Values estimated by a neural network for possibly hypothetical materials (not simulated directly).

According to ML-r²SCAN+rVV10 shifted to the HSE06 gap, K2Te3S3 (P6_3/m) has an E_onset (direct absorption, α = 10/μm) of 1.86 eV.

At the ML-r²SCAN+rVV10 level, aluminum gallium nickel germanide (AlGa14Ni2Ge7) (I4/mmm) shows an optical dielectric constant (real part, 633 nm) of -16.7.